Estimated by a model fitted to DFT

monoclinic hafnia, C_Hf–In_Hf pair
functional: ML-HSE06
remark: shallow levels aren't counted
donor level (+1/0) below Ec: 4.91 eV